Estimates, from a fitted model

Columns: ML-estimated mean atomic volume [Å³]; ML-estimated thermal conductivity k [W m⁻¹ K⁻¹]
H4C6TeBr2 is 15.3 2.2
Ta3ZrAl4 is 17.0 19
Hf6BCl14 is 23 2.2
CsAgPS3 is 27 0.46
Eu2InCoAsO3 is 16.5 2.3
Eu10.2Ca0.8Zn6As12 is 25 1.4
NaHg3TeF11 is 14.8 0.55
PbCSeNCl is 22 0.8